Machine-learning estimates for real and hypothetical materials (not calculations)

1. InAsP (P content 87.5%)/InAlAs (In content 75%), (110) orientation, at the in-plane lattice constant of In0.25Ga0.75As: ML-HSE06+SOC (remark: this method failed a lab check) valence-band edge of the first layer above that of the second layer -0.32 eV
2. In0.125Ga0.875As0.125Sb0.875/InAs, (001) orientation, at the in-plane lattice constant of InAs0.6875Sb0.3125: ML-HSE06+SOC (remark: this method failed a lab check) valence-band edge of the first layer above that of the second layer 0.49 eV
3. GaAsSb (Sb content 87.5%)/In0.875Al0.125As0.75Sb0.25, (001) orientation, at the in-plane lattice constant of GaAs: ML-HSE06+SOC (remark: this method failed a lab check) valence-band edge of the first layer above that of the second layer 0.41 eV
4. In0.3125Ga0.6875As0.75Sb0.25/InP, (001) orientation, at the in-plane lattice constant of Al0.875Ga0.125Sb: ML-HSE06+SOC (remark: this method failed a lab check) valence-band edge of the first layer above that of the second layer 0.57 eV
5. InGaSb (In content 31.25%)/AlGaSb (Al content 37.5%), (001) orientation, at the in-plane lattice constant of InAs0.4375Sb0.5625: ML-HSE06+SOC (remark: this method failed a lab check) valence-band edge of the first layer above that of the second layer 0.11 eV
6. In0.125Al0.375Ga0.5As0.625P0.375/Si0.1875Ge0.75Sn0.0625, (001) orientation, at the in-plane lattice constant of Al0.75Ga0.25As: ML-HSE06+SOC (remark: this method failed a lab check) valence-band edge of the first layer above that of the second layer -0.88 eV
7. GaSb/InP0.6875Sb0.3125 on GaSb(110): ML-HSE06+SOC (remark: this method failed a lab check) valence-band edge of the first layer above that of the second layer 0.48 eV
8. CdSSe (Se content 93.75%)/InAs, (001) orientation, at the in-plane lattice constant of InAs: ML-HSE06+SOC (remark: this method failed a lab check) valence-band edge of the first layer above that of the second layer -0.79 eV
9. In0.5Ga0.5As0.9375Sb0.0625/GaAs0.0625Sb0.9375 on CdSe(001): ML-HSE06+SOC (remark: this method failed a lab check) valence-band edge of the first layer above that of the second layer -0.37 eV
10. InAsP (P content 50%)/InAsP (P content 12.5%), (001) orientation, at the in-plane lattice constant of GaAs0.9375Sb0.0625: ML-HSE06+SOC (remark: this method failed a lab check) valence-band edge of the first layer above that of the second layer -0.22 eV
11. In0.125Al0.3125Ga0.5625P/In0.125Al0.875P on GaAs0.625P0.375(001): ML-HSE06+SOC (remark: this method failed a lab check) valence-band edge of the first layer above that of the second layer 0.34 eV
12. GaAs/Al0.125Ga0.875P on GaP(001): ML-HSE06+SOC (remark: this method failed a lab check) valence-band edge of the first layer above that of the second layer 0.80 eV